Machine-learning estimates, not calculations

When P-6m2 MoC(10-10) on Immm Rb2PtS2(011) is calculated with ML-r2SCAN+rVV10 (remark: this method failed a lab check: work of separation), the work of separation is 0.65 J/m². We ran ML-r2SCAN+rVV10 on P-4m2 CdZnTe2(001) [zincblende (100)] on I4/mmm K2HgO2(001) and found that its work of separation is 0.32 J/m². When Pd7Se2(001) on a MgBr2(0001) substrate is calculated with ML-r2SCAN+rVV10 (remark: this method failed a lab check: work of separation), the work of separation is 0.32 J/m². When WN(0001) on a RuO2(100) substrate is calculated with ML-r2SCAN+rVV10, the work of separation is 4.83 J/m².